ML-DFT-r2SCAN gives the (11-20) trigonal gallium subsulfide surface [#164] an electron work function of 4.24 eV.